Estimated by a model fitted to DFT

Within ML-predicted HSE06, the nearest-neighbour pair of the F_i defect and the B-on-Hf substitution in monoclinic HfO2 (space group P21/c) is found to have a neutral complex dissociation energy of 1.84 eV.
Within surrogate HSE06, As on Si's site next to Ru on Si's site in 4H-SiC is found to have a binding energy of the complex formed via As_Si(+1) + Ru_Si(-1) → As_Si–Ru_Si(0) of 0.5 eV.